Neural-network predictions for possibly hypothetical materials (not first-principles results).

When the (2 1 0) surface of sodium polonide (Na2Po) [Fm-3m] (from the bulk band edges) is calculated with ML-DFT-r2SCAN, the VBM depth below vacuum is 4.39 eV.
We ran ML-r²SCAN+U on the (1 1 -1) surface of AgBaNiF6 [C2/c] (from the bulk band edges) and found that its VBM depth below vacuum is 6.63 eV.
When the (1 1 1) surface of ScSnSbO6 [Cmmm] (from the bulk band edges) is calculated with ML-DFT-HSE06, the VBM depth below vacuum is 8.24 eV.
When the (0001) surface of BaWRuO6 [P-6c2] (from the bulk band edges) is calculated with ML-DFT-r2SCAN, the VBM depth below vacuum is 2.41 eV.
When the (001) surface of B2CTe [I-42d] (from the bulk band edges) is calculated with ML-DFT-r2SCAN, the VBM depth below vacuum is 4.71 eV.
When the (0 0 1) surface of ZnIBr [Pmmn] (from the bulk band edges) is calculated with ML-r²SCAN+rVV10, the VBM depth below vacuum is 6.56 eV.
When the (1 1 0) surface of TlNbO4 [C2/c] (from the bulk band edges) is calculated with ML-DFT-HSE06, the VBM depth below vacuum is 7.47 eV.
When the (1 1 0) surface of zinc chromate (ZnCrO4) [I41/amd] (from the bulk band edges) is calculated with ML-DFT-HSE06, the VBM depth below vacuum is 9.23 eV.
When the (0 0 1) surface of Ru11ReO48 [P1] (from the bulk band edges) is calculated with ML-DFT-HSE06, the VBM depth below vacuum is 8.70 eV.
We ran ML-DFT-r2SCAN on the (1 0 1) surface of Ta2Pt2GaBi [I-42d] (from the bulk band edges) and found that its VBM depth below vacuum is 4.53 eV.
We ran ML-DFT-HSE06 on the (0 1 0) surface of Na3AlS3 [P21/c] (from the bulk band edges) and found that its VBM depth below vacuum is 5.49 eV.
When the (10-10) surface of LiNbO2 [P63/mmc] (from the bulk band edges) is calculated with ML-DFT-HSE06, the VBM depth below vacuum is 3.79 eV.